# Approximate values from a learned model for known or invented materials (not first-principles results)

At the ML-r2SCAN+rVV10 level, P6/mmm CoSn(0001) on Fm-3m PbS(100) (remark: this method failed a lab check) shows a work of separation W_sep of 1.70 J/m².
At the ML-DFT (r2SCAN) level, Ni18Ge7Ir2Au11 [Amm2] shows a modulus of elasticity in shear of 43.0 GPa.
According to ML-DFT (r2SCAN), amorphous P26S74 (at.%) (remark: a learned potential made the glass) has an ε(0) of 6.06.
At the ML-hybrid DFT (HSE06) level, Ag2MgGeTe4 [R-3] shows an electronic dielectric constant of 8.5.
At the ML-r2SCAN+rVV10 level, K2NaAgHg2Se4 [P2/m] shows a hole mass of 0.93 m₀.
At the ML-r2SCAN+rVV10 with HSE06 band edges level, the cubic LaSe(100)/rhombohedral LaSb5O12(10-14) interface (remark: this method failed a lab check) shows an electron injection barrier of 0.88 eV.
According to ML-DFT (r2SCAN), CrVN2 [P-3m1] has an electron-phonon resistivity at 300 K of 28.7 μΩ·cm.
At the ML-DFT (r2SCAN) level, WHf [P4/nmm] shows a bulk modulus of 178 GPa.
According to ML-r2SCAN with HSE06 band edges, a magnesium-on-arsenic antisite defect in NaMgAs [P4/nmm] (remark: further charges may be stable) has an E(0/-) - E_VBM of 1.41 eV.
At the ML-DFT (r2SCAN) level, Ca3Al2N4 [Pm-3m] shows a modulus of elasticity in shear of 74 GPa.
According to ML-DFT (r2SCAN), Y2Ni9Ga [Cmmm] has a bulk modulus of 159 GPa.
At the ML model of a dielectric-dependent hybrid+SOC level, the BaHf0.25Ti0.75O3/BaTiO3 heterojunction, (001) orientation, at the in-plane lattice constant of KTa0.5Sb0.5O3 (remark: this method failed a lab check) shows a valence band lineup (BaHf0.25Ti0.75O3 measured from BaTiO3) of -0.29 eV.
At the ML-DFT (r2SCAN) level, KTbS2 [P63/mmc] shows an ion-clamped dielectric constant (r²SCAN) of 4.52.
According to an ML model of a learned potential, amorphous Si0.58Sr0.3Mg0.12O1.13N0.3 has a volumetric mass density of 3.29 g/cc.
According to ML-DFT (r2SCAN), Pt7Cu/ZnO(000-1) has an interfacial energy σ of 1.48 J/m².
At the ML-r2SCAN+U level, a neutral O vacancy in In7TeO8(PO4) [Imma] (O-rich) shows an E_form of 2.68 eV.
According to ML-r2SCAN+U, Fe2RhBO6 [Pna21] has a ΔH_f of -1.74 eV/atom.
According to ML-r2SCAN+U+rVV10, NiCO3 [Pnma] has a modulus of elasticity in shear of 65 GPa.
According to ML-r2SCAN+rVV10 with HSE06 band edges, Fm-3m TaN(100) on F-43m TiNiSn(110), fit 2 (remark: this method failed a lab check) has an electron injection barrier of 0.18 eV.
At the ML-DFT (r2SCAN) level, Pt2AgGa2 [P4/mbm] shows a ΔH_f of -0.47 eV/atom.
According to ML-DFT (r2SCAN), AcN [F-43m] has a modulus of elasticity in shear of 18.2 GPa.
According to ML-HSE06+SOC, the In0.5625Al0.4375As/In0.9375Ga0.0625As0.1875P0.8125 heterojunction, (001) orientation, at the in-plane lattice constant of ZnTe (remark: this method failed a lab check) has a conduction band lineup (In0.9375Ga0.0625As0.1875P0.8125 measured from In0.5625Al0.4375As) of -0.19 eV.
At the ML-DFT (r2SCAN) level, the Ta(Tc) alloy at 700 K shows a free energy change per solute atom on segregation from the bulk to grain boundaries of -0.18 eV.
According to ML-DFT (r2SCAN), WBSe3 [R3m] has a hole mass of 0.78 m₀.